Formula, Symmetry, Theory, Imaginary part of the dielectric constant due to interband transitions at 0.5 eV
Zn2Ni2Mo3, C2/m, ML-r²SCAN, 74
Tb5Ge3B, No. 193, ML-r²SCAN, 39.2
TbNi9In2 intermetallic, No. 127, ML-r²SCAN, 96
La4NiIn12 intermetallic, No. 229, ML-r²SCAN, 92
VNbRhAl, F-43m, ML-r²SCAN, 20.0
Zr3Zn3Ga intermetallic, No. 44, ML-r²SCAN, 46
MgPd8Sc2 intermetallic, No. 12, ML-r²SCAN, 65
strontium calcium lanthanum sulfide SrCa2LaS4, No. 10, ML-r²SCAN, 0.57
Ta5Ru3 intermetallic, No. 65, ML-r²SCAN, 71
Lu4NiN3, P4mm, ML-r²SCAN, 19.3
YPt2GaAl, Immm, ML-r²SCAN, 65
Sc3Au2Ga3 intermetallic, No. 63, ML-r²SCAN, 60
TmRuGa, I-42m, ML-r²SCAN, 54
GeSb, No. 160, ML-r2SCAN+rVV10, 0.84
MnRu5Ir6 intermetallic, No. 65, ML-r²SCAN, 217
strontium cadmium gallium boride SrCd2Ga2B, No. 123, ML-r²SCAN, 25.9